Estimated by a model fitted to DFT

Cu2SnTe3(101) (Imm2)/Rh(111) (Fm-3m) junction; estimated r2SCAN+rVV10; work of separation 2.42 J/m²
Cmcm YSi(001) on P63/mmc Ti(10-10); estimated r2SCAN+rVV10; work of separation 2.97 J/m²
Fm-3m K2O(110) on F-43m SiC(100); estimated r2SCAN+rVV10; work of separation 2.82 J/m²
ScNi2(100) (Fd-3m)/Hf2S(0001) (P63/mmc) junction; estimated r2SCAN+rVV10; work of separation 3.86 J/m²
Ti(0001) (P63/mmc)/SrHCl(001) (P4/nmm) junction; estimated r2SCAN+rVV10 (remark: this method failed a lab check: work of separation); work of separation 0.66 J/m²
Pd5B2(100) (C2/c)/ZrSe3(001) (P21/m) junction; estimated r2SCAN+rVV10 (remark: this method failed a lab check: work of separation); work of separation 1.26 J/m²
NiB(111) (Cmcm)/HfH2(112) (I4/mmm) junction; estimated r2SCAN+rVV10; work of separation 2.87 J/m²
NbPd3(101) (I4/mmm)/MoO3(100) (Pnma) junction; estimated r2SCAN+rVV10 (remark: this method failed a lab check: work of separation); work of separation 2.75 J/m²
CdZnTe2(100) (P-4m2) [zincblende (110)]/Ga2Se3(010) (Cc) junction; estimated r2SCAN+rVV10; work of separation 0.31 J/m²
Pmn21 Cu2MgSiSe4(010) on I4/mmm BaO2(110); estimated r2SCAN+rVV10; work of separation 0.36 J/m²
Ta3N5(001) (Cmcm)/RbErO2(0001) (R-3m) junction; estimated r2SCAN+rVV10; work of separation 0.47 J/m²
HfGe2(001) (Cmcm)/Ba3SnO(110) (Pm-3m) junction; estimated r2SCAN+rVV10; work of separation 1.09 J/m²
Pm-3m ThRh3(111) on Fm-3m MgO(100); estimated r2SCAN+rVV10 (remark: this method failed a lab check: work of separation); work of separation 1.07 J/m²
SiTe2(10-10) (P-3m1)/Sn(100) (I41/amd) junction; estimated r2SCAN+rVV10; work of separation 0.4 J/m²
CuPd(110) deposited on B-type pentoxide-type Ta2O5(100); estimated r2SCAN+rVV10 (remark: this method failed a lab check: a work of adhesion's change between two substrates); work of separation 1.08 J/m²
Pna21 MgGeN2(100) on R-3m Cs2O(10-14); estimated r2SCAN+rVV10; work of separation 0.94 J/m²
PtSn(10-10) (P63/mmc)/BeO(10-10) (P63mc) junction; estimated r2SCAN+rVV10 (remark: this method failed a lab check: work of separation); work of separation 0.48 J/m²
Pca21 ZrO2(100) on Pnma Ca2Si(011); estimated r2SCAN+rVV10; work of separation 1.29 J/m²
P63mc CdSe(11-20) on P6/mmm Li3N(10-10); estimated r2SCAN+rVV10; work of separation 0.65 J/m²
Pm-3m Fe4N(110) on Pm-3m VTc(111); estimated r2SCAN+rVV10; work of separation 5.24 J/m²
In(101) on Ca-ended CaTiO3(010) (orthorhombic perovskite structure); estimated r2SCAN+rVV10 (remark: this method failed a lab check: a work of adhesion's change between two substrates); work of separation 0.56 J/m²
YPt3(111) (Pm-3m)/SnS(100) (Pnma) junction; estimated r2SCAN+rVV10 (remark: this method failed a lab check: work of separation); work of separation 1.7 J/m²
LaRh(001) (Cmcm)/BiInO3(010) (Pna21) junction; estimated r2SCAN+rVV10 (remark: this method failed a lab check: work of separation); work of separation 2.18 J/m²
MoP2(021) (Cmc21)/BaTe3(100) (P-421m) junction; estimated r2SCAN+rVV10 (remark: this method failed a lab check: work of separation); work of separation 1.24 J/m²
ZnSiAs2(101) (I-42d)/GeO2(110) (P42/mnm) junction; estimated r2SCAN+rVV10; work of separation 0.63 J/m²
MoP(10-11) (P-6m2)/AgLaOS(001) (P4/nmm) junction; estimated r2SCAN+rVV10 (remark: this method failed a lab check: work of separation); work of separation 1.92 J/m²
Ni2In3(10-10) (P-3m1)/Fe4N(100) (Pm-3m) junction; estimated r2SCAN+rVV10; work of separation 3.59 J/m²
Te2O5(10-1) (P21)/Mg2Sn(111) (Fm-3m) junction; estimated r2SCAN+rVV10; work of separation 2.43 J/m²
LaAlO3(110) (Pm-3m)/RbF(100) (Fm-3m) junction; estimated r2SCAN+rVV10; work of separation 0.53 J/m²
Sn(101) (I41/amd)/NbIr(100) (P4/mmm) junction; estimated r2SCAN+rVV10; work of separation 3.59 J/m²
Sn(100) deposited on Zr-ended orthorhombic perovskite-type SrZrO3(101); estimated r2SCAN+rVV10 (remark: this method failed a lab check: a work of adhesion's change between two substrates); work of separation 0.67 J/m²
VN(100) (Fm-3m)/Ni3Sn4(20-1) (C2/m) junction; estimated r2SCAN+rVV10; work of separation 1.2 J/m²